C₁₃H₈CuF₃N₂Se (C2/m) was studied in ML-r2SCAN+rVV10 shifted to the HSE06 gap, where its Abbe number equals 8.8. Within ML-r2SCAN+rVV10 shifted to the HSE06 gap, C₉H₁₄N₂O₂S₂ (P-1) is found to have a Abbe number of 21.3. Ag1 B2 F8 (C2/m) was studied in ML-r2SCAN+rVV10 shifted to the HSE06 gap, where its Abbe number equals 10.8. Ba2SrHf2O7 (I4/mmm) was studied in ML-r2SCAN shifted to the HSE06 gap, where its Abbe number equals 41.1. Sr2CaMnV2F14 (C2/c) was studied in ML-r2SCAN+U shifted to the HSE06 gap, where its Abbe number equals 66. Br1 Cl3 Cs4 (Cmmm) was studied in ML-r2SCAN+rVV10 shifted to the HSE06 gap, where its Abbe number equals 43.7. Li3 O4 Sb1 (P4₂/mnm) was studied in ML-r2SCAN shifted to the HSE06 gap, where its Abbe number equals 43.7. Br1 H1 O1 Pb1 (Pmn2₁) was studied in ML-r2SCAN shifted to the HSE06 gap + SOC, where its Abbe number equals 12.9.